Machine-learning estimates, not calculations

We ran ML-estimated HSE06 on the Mn_i defect in the first coordination shell of the In_Ga substitutional defect in zinc-blende GaAs in F-43m (remark: shallow levels aren't counted) and found that its +1/0 level relative to the VBM is 0.88 eV.

When the Mn_Al substitutional defect immediately neighbouring a single H interstitial in zinc-blende AlAs in F-43m is calculated with ML-predicted HSE06 (remark: shallow levels aren't counted), the ε(-1/-2) referenced to the valence band edge is 1.64 eV.

When Se on the O sublattice immediately neighbouring the Cd_Si substitutional defect in low quartz (SiO2) is calculated with ML-estimated HSE06 (remark: shallow levels aren't counted), the E(+1/0) − E_VBM is 2.31 eV.

When C on P's site next to Zr on Ga's site in zinc-blende GaP in F-43m is calculated with ML-predicted HSE06 (remark: shallow levels aren't counted), the 0/-1 ionization level above the VBM is 2.22 eV.